Surrogate-model predictions

tetragonal MoO2 (100)/cubic HoTl (110) interface by ML-r²SCAN+rVV10 -> work of separation 2.47 J/m²
Ca (001) on top of rock salt-type VN (110) by ML-r²SCAN+rVV10 (remark: this method has passed no lab check, and failed one on pairs that react) -> work of separation 2.62 J/m²
rhombohedral LiPb (11-20)/rhombohedral PdCoO2 (01-12) interface by ML-r²SCAN+rVV10 -> work of separation 1.99 J/m²
trigonal BaMg2P2 (10-11)/tetragonal Ba3In2O6 (001) interface by ML-r²SCAN+rVV10 -> work of separation 1.22 J/m²
Fm-3m Ag(110) on P63/mmc Tc(0001) by ML-r²SCAN+rVV10 -> work of separation 2.79 J/m²
Pm-3m FeRh(110) on Pm-3m TiRu(111) by ML-r²SCAN+rVV10 -> work of separation 4.12 J/m²
orthorhombic YFeO3 (110)/monoclinic Te2O5 (001) interface by ML-r²SCAN+rVV10 -> work of separation 1.32 J/m²
hexagonal Pd2Si (10-10)/pyrochlore Bi2Ir2O7 (111) interface by ML-r²SCAN+rVV10 -> work of separation 2.4 J/m²